rhombohedral SrSn2As2(0001) with a TiSi2(010) [Cmcm] overlayer was studied in ML-r2SCAN+rVV10, where its ΔΦ (TiSi2 relative to SrSn2As2) equals 0.02 eV. hexagonal WC(11-20) with a rhombohedral PdCoO2(01-15) overlayer, fit 4 was studied in ML-r2SCAN+rVV10, where its ΔΦ (PdCoO2 relative to WC) equals -0.01 eV. tetragonal TiAl(101) with a tetragonal WSi2(001) overlayer was studied in ML-r2SCAN+rVV10, where its ΔΦ (WSi2 relative to TiAl) equals 0.21 eV. Within ML-r2SCAN+rVV10, cubic HfW2(100) with a monoclinic Ni3Sn4(20-1) overlayer is found to have a ΔΦ (Ni3Sn4 relative to HfW2) of 0.28 eV. P6/mmm ZrB2(10-11) on Pm-3m ScPt3(111) was studied in ML-r2SCAN+rVV10, where its ΔΦ (ZrB2 relative to ScPt3) equals -0.74 eV. Within ML-r2SCAN+rVV10, orthorhombic Mo2C(010) with a cubic TiN(100) overlayer is found to have a ΔΦ (TiN relative to Mo2C) of -1.50 eV. monoclinic CuAl(11-2) with a cubic Mo(110) overlayer was studied in ML-r2SCAN+rVV10, where its ΔΦ (Mo relative to CuAl) equals 0.35 eV. cubic Cu(110) with a tetragonal In(001) overlayer, fit 4 was studied in ML-r2SCAN+rVV10, where its ΔΦ (In relative to Cu) equals -0.50 eV. Within ML-r2SCAN+rVV10, hexagonal WB2(0001) with an orthorhombic NiSi(001) overlayer is found to have a ΔΦ (NiSi relative to WB2) of -0.31 eV. Within ML-r2SCAN+rVV10, orthorhombic HfGe2(001) with a TaN(10-10) [P-62m] overlayer is found to have a ΔΦ (TaN relative to HfGe2) of -0.36 eV. Within ML-r2SCAN+rVV10, tetragonal Mn2Au(103) with an orthorhombic YGe(111) overlayer is found to have a ΔΦ (YGe relative to Mn2Au) of -0.84 eV. rhombohedral NiS(02-21) with a cubic PrHg(110) overlayer was studied in ML-r2SCAN+rVV10, where its ΔΦ (PrHg relative to NiS) equals -2.11 eV. Within ML-r2SCAN+rVV10, Pm-3m RuAl(111) on Fm-3m TiC(100) is found to have a ΔΦ (RuAl relative to TiC) of -0.03 eV. Within ML-r2SCAN+rVV10, hexagonal PdTe(10-10) with a cubic FeNi3(100) overlayer is found to have a ΔΦ (FeNi3 relative to PdTe) of -0.12 eV. Within ML-r2SCAN+rVV10, hexagonal Pd2Ge(10-10) with a cubic ZrN(100) overlayer, fit 2 is found to have a ΔΦ (ZrN relative to Pd2Ge) of -2.54 eV. Within ML-r2SCAN+rVV10, cubic MgAg(110) with a hexagonal YCu5(10-10) overlayer is found to have a ΔΦ (YCu5 relative to MgAg) of -0.20 eV. Within ML-r2SCAN+rVV10, P63/mcm Sc5Ge3(0001) on C2/m CuAl(001) is found to have a ΔΦ (Sc5Ge3 relative to CuAl) of -1.57 eV. Within ML-r2SCAN+rVV10, Pm-3m MgPd(110) on Pnma IrSi(011) is found to have a ΔΦ (MgPd relative to IrSi) of -0.73 eV. P63/mmc Ti3AlC2(0001) on Fm-3m TiC(100) was studied in ML-r2SCAN+rVV10, where its ΔΦ (Ti3AlC2 relative to TiC) equals 0.23 eV. cubic Ta(110) with a cubic Fe(110) overlayer was studied in ML-r2SCAN+rVV10, where its ΔΦ (Fe relative to Ta) equals 0.05 eV. Within ML-r2SCAN+rVV10, Pnma PdSi(111) on P63/mcm Sc5Si3(10-10) is found to have a ΔΦ (PdSi relative to Sc5Si3) of 1.57 eV. hexagonal Mg(0001) with a tetragonal NbP(101) overlayer was studied in ML-r2SCAN+rVV10, where its ΔΦ (NbP relative to Mg) equals 0.86 eV. Within ML-r2SCAN+rVV10, cubic TaN(100) with a tetragonal Pd4S(001) overlayer is found to have a ΔΦ (Pd4S relative to TaN) of 1.65 eV. cubic Co2FeSi(111) with a cubic La(100) overlayer, fit 3 was studied in ML-r2SCAN+rVV10, where its ΔΦ (La relative to Co2FeSi) equals -1.58 eV.